strontium zinc antimonide (SrZn3Sb3) [P63/m] was studied in ML-r2SCAN+rVV10, where its lowest bulk plasmon energy equals 13 eV. Within ML-r2SCAN meta-GGA, ruthenium osmium iridium silicide (Ru15Os16IrSi32) [Im-3m] is found to have a lowest bulk plasmon energy of 23 eV. Within ML-r2SCAN meta-GGA, intermetallic NbMo8 [I4/mmm] is found to have a lowest bulk plasmon energy of 11 eV. intermetallic Pt2AuGa2 [P4/mbm] was studied in ML-r2SCAN meta-GGA, where its lowest bulk plasmon energy equals 15 eV. Within ML-r2SCAN+rVV10, intermetallic TlSn2Bi2 [P4/mbm] is found to have a lowest bulk plasmon energy of 12 eV. intermetallic LaMgRhGa2 [P4/nmm] was studied in ML-r2SCAN meta-GGA, where its lowest bulk plasmon energy equals 13 eV. Within ML-r2SCAN meta-GGA, intermetallic AuYSc2 [Cmmm] is found to have a lowest bulk plasmon energy of 12 eV. Within ML-r2SCAN meta-GGA, BiTiGeO6 [P-31c] is found to have a lowest bulk plasmon energy of 1 eV. lanthanum iridium zinc germanide (La2Ir3ZnGe4) [P-4m2] was studied in ML-r2SCAN meta-GGA, where its lowest bulk plasmon energy equals 16 eV. strontium platinum silver arsenide (SrPtAgAs2) [P4/nmm] was studied in ML-r2SCAN meta-GGA, where its lowest bulk plasmon energy equals 14 eV. MnTiTe4 [P-3m1] was studied in ML-r2SCAN+rVV10, where its lowest bulk plasmon energy equals 18 eV. Within ML-r2SCAN meta-GGA, intermetallic Hf2Ti3Ir3 [Pmmm] is found to have a lowest bulk plasmon energy of 14 eV. Within ML-r2SCAN meta-GGA, Y6Sn2Pd3Rh3C4 [I4mm] is found to have a lowest bulk plasmon energy of 14 eV. Within ML-r2SCAN+rVV10, lanthanum yttrium silicide (LaYSi) [P4/nmm] is found to have a lowest bulk plasmon energy of 13 eV. intermetallic La3NiCu3 [Imm2] was studied in ML-r2SCAN meta-GGA, where its lowest bulk plasmon energy equals 11 eV. Within ML-r2SCAN meta-GGA, CaZnIn2Ge [P-1] is found to have a lowest bulk plasmon energy of 12 eV. Within ML-r2SCAN meta-GGA, MgSc2Sn2Pd2Pt [P1] is found to have a lowest bulk plasmon energy of 13 eV. Within ML-r2SCAN meta-GGA, intermetallic SrPd2Sn2 [P4/nmm] is found to have a lowest bulk plasmon energy of 12 eV. Within ML-r2SCAN meta-GGA, intermetallic Mg3Ni6Ga5 [Immm] is found to have a lowest bulk plasmon energy of 15 eV. SrMnSiSn [P4/nmm] was studied in ML-r2SCAN meta-GGA, where its lowest bulk plasmon energy equals 13 eV. Within ML-r2SCAN meta-GGA, Mn2LiSi [F-43m] is found to have a lowest bulk plasmon energy of 17 eV. La4Mg3Ga3Ni8As2 [Cmm2] was studied in ML-r2SCAN meta-GGA, where its lowest bulk plasmon energy equals 13 eV. Mn3Zn [P4mm] was studied in ML-r2SCAN meta-GGA, where its lowest bulk plasmon energy equals 14 eV. MgSc6Se3S2 [P63/mmc] was studied in ML-r2SCAN meta-GGA, where its lowest bulk plasmon energy equals 17 eV.